Surrogate-model predictions

estimated HSE06 gives the nearest-neighbour configuration of the Ta_Hf substitutional defect and Be at a site normally held by Hf in HfO2 [Pca21] a binding energy (positive if they attract) (Be_Hf(-2) + Ta_Hf(0) → Be_Hf–Ta_Hf(-2)) of 0.23 eV.

surrogate HSE06 predicts that C at an O site paired with a W atom occupying a La site in hexagonal La2O3 has a stabilization energy of the pair in C_O(-2) + W_La(-1) → C_O–W_La(-3) of 1.44 eV.

ML-estimated HSE06 predicts that the Se_O-W_Al complex in α-Al2O3 has a charge-conserving binding energy for Se_O(0) + W_Al(-3) → Se_O–W_Al(-3) of 1.18 eV.

surrogate HSE06 predicts that a single Li interstitial immediately neighbouring a vacancy left by a missing N atom in bulk hexagonal BN has a neutral-state association energy of 3.8 eV.

ML-predicted HSE06 predicts that a nearest-neighbor pair of Si at a Ga site and Nb in place of one Ga atom in wurtzite GaN [P63mc] has a binding energy evaluated at the valence band's top of -0.84 eV.

ML-HSE06 gives Li on Si's site next to Se on N's site in beta-Si3N4 a binding energy (positive if they attract) (Li_Si(-3) + Se_N(+1) → Li_Si–Se_N(-2)) of 2.88 eV.

ML-estimated HSE06 predicts that Ga occupying one C site adjacent to S substituting for C in 4H-SiC [P63mc] has a pair binding energy (Ga_C(-1) + S_C(+2) → Ga_C–S_C(+1)) of 0.92 eV.

surrogate HSE06 gives a nearest-neighbor pair of C replacing an O atom and a B atom occupying an In site in bixbyite In2O3 [Ia-3] a complex binding energy with E_F at the conduction band's bottom of 2.04 eV.